Compound	Symmetry	Method	Colour parameter L*
Cu2Au4GeBi	R-3m	ML-r²SCAN	85.7
LaIn4Zn	Pmma	ML-r²SCAN	87.7
MnIn6Rh8	R-3	ML-r²SCAN	78.0
Mo3AgO	P6_3/m	ML-r²SCAN	79.8
Pt5Sb	C2/m	ML-r²SCAN	83.2
In4AgC2Se	P-6m2	ML-r²SCAN	71.7
LaAu3Ti2	P4mm	ML-r²SCAN	78.7
LaFePt	P4/nmm	ML-r²SCAN	77.0
YTiCu2Ge2	P-3m1	ML-r²SCAN	75.1
Nb2GaGe	P2_1/m	ML-r²SCAN	75.9
LaPtSi2	Cmcm	ML-r²SCAN	74.7
Pt2CuSi3	Fmmm	ML-r²SCAN	75.8
PdPtSe4	P2/m	ML-r²SCAN+rVV10	81.7
ZnAuGe	P63mc	ML-r²SCAN	80.3
Zr4LaS3	P6_3/mmc	ML-r²SCAN	79.2
Mg2Ir2Al	P4/mbm	ML-r²SCAN	77.2